The numbers that follow are not calculations or measurements: all are machine-learned estimates of what the specified method would give. Some random noise has been added.

Question: For an interface between Mo2B and Ge(111) containing boron occupying one Ge site (remark: an idealized interface), what is the segregation energy (dopant energy at the best interface site minus that inside the semiconductor) in ML-predicted r2SCAN? Answer: -0.9 eV.
Q: What is the ML-predicted r2SCAN relaxed adhesion energy (work per area to split the interface, minimized over which surface keeps the impurity) for an interface holding hydrogen at a coverage of 0.56 ML between Ta(110) and MoN(10-10) (δ-MoN type) (remark: not checked against measurements)? A: about 2.6 J m⁻².
With ML-predicted r2SCAN, the best-site segregation energy for the C_Si substitutional defect at the junction of HfW2 and Si(110) (remark: an idealized interface) is -1.5 eV.
ML-predicted r2SCAN predicts the segregation energy (final minus initial energy as the dopant leaves the semiconductor interior for the best interface site) for one phosphorus atom in place of a host Si atom located at the Si(001)/EuSi2 (ThSi2 type) boundary (remark: an idealized interface) to be -1.81 eV.
Here the binding energy (positive if they attract) (between neutral defects) for Cr on Si's site next to Pt on Si's site in zinc-blende SiGe (F-43m, an ordered alloy) is given by ML-predicted HSE06 as 1.03 eV.
The value we adopt for the ML-predicted r2SCAN interface segregation energy of a single aluminum interstitial at the BeAu/Si(001) interface (remark: an idealized interface) is -2.7 eV.
The table lists the ML-predicted r²SCAN+rVV10 work of separation after relaxation for an overlayer of Ce(111) on ZrC(001) (rock salt type) with boron at 8.1 atoms per nm² at the buried interface (remark: this method has passed no lab check, and failed one on pairs that react) as about 2.8 J m⁻².
Entry for Cu incorporated on the B sublattice neighboring a B vacancy defect in c-boron nitride: ML-predicted HSE06 association energy for neutral pair from neutral constituents (isolated defects minus complex) = 1.55 eV.
ML-predicted r²SCAN+rVV10 predicts the film-substrate work of separation (including relaxation, with the impurity remaining on the surface where it is more stable) for Ag(111) deposited over 2.6 sulfur atoms per square nanometre on Ti5Si3(10-10) (Mn5Si3 type) (remark: this method has passed no lab check, and failed one on pairs that react) to be 1.58 J m⁻².
